These calculated values have been blurred a little, so none is exact

Within approximate HSE06, an interstitial H atom neighboring a N-on-O substitution in rutile tin dioxide is found to have a (+2/+1) CTL above the VBM of 0.47 eV. Within approximate HSE06, a F-on-C substitution neighboring an As-on-Si substitution in 4H-silicon carbide is found to have a (+1/0) CTL above the VBM of 2.73 eV. Within approximate HSE06, an interstitial Cu atom neighboring a C-on-O substitution in α-quartz silica is found to have a (0/-1) CTL above the VBM of 5.07 eV. Within approximate HSE06, Si on N's site next to Si on N's site in β-Si3N4 (space group P63/m) is found to have a (0/-2) CTL above the VBM of 4.87 eV. Within approximate HSE06, an In vacancy defect neighboring a Sn-on-In substitution in cubic indium phosphide (space group F-43m, cubic) (remark: Sn_In–v_In can rearrange into a lower defect) is found to have a (-1/-2) CTL above the VBM of 0.87 eV. A Si-on-Al substitution neighboring a Mg-on-Al substitution in rhombohedral perovskite lanthanum aluminate was studied in approximate HSE06, where its (+2/+1) CTL above the VBM equals -0.25 eV. A Zn-on-Al substitution neighboring a F-on-O substitution in sapphire (alumina) was studied in approximate HSE06, where its (0/-2) CTL above the VBM equals 8.06 eV. Substitutional O neighboring substitutional Ge in cubic diamond (carbon) was studied in approximate HSE06, where its (0/-1) CTL above the VBM equals 3.51 eV. A Mo vacancy defect neighboring a Nb-on-Mo substitution in molybdenite (molybdenum disulfide) (space group P63/mmc, hexagonal) was studied in approximate HSE06 (remark: Nb_Mo–v_Mo(-3) may not be converged), where its (-2/-3) CTL above the VBM equals 0.94 eV. Within approximate HSE06, Nb on Hf's site next to a vacancy of O in monoclinic HfO2 (space group P21/c) is found to have a (-1/-2) CTL above the VBM of 5.05 eV. Within approximate HSE06, an O vacancy defect neighboring a F-on-O substitution in monoclinic HZO (space group Pc, monoclinic) (modeled as an ordered alloy) is found to have a (0/-3) CTL above the VBM of 5.05 eV. Within approximate HSE06, B on Al's site next to a vacancy of N in wurtzite AlN (space group P63mc) (remark: B_Al–v_N can rearrange into a lower defect) is found to have a (+1/0) CTL above the VBM of 4.96 eV. Within approximate HSE06, a S-on-As substitution neighboring a Ga-on-As antisite in zinc-blende gallium arsenide (space group F-43m, cubic) is found to have a (0/-1) CTL above the VBM of 0.29 eV. Ta on W's site next to a vacancy of W in 2H-WSe2 (space group P63/mmc) was studied in approximate HSE06, where its (0/-1) CTL above the VBM equals 0.5 eV. Within approximate HSE06, N on O's site next to Ti on Zr's site in monoclinic ZrO2 (space group P21/c) is found to have a (+4/+3) CTL above the VBM of 1.26 eV. An In-vacancy complex in diamond-cubic germanium was studied in approximate HSE06, where its (-1/-2) CTL above the VBM equals 0.72 eV.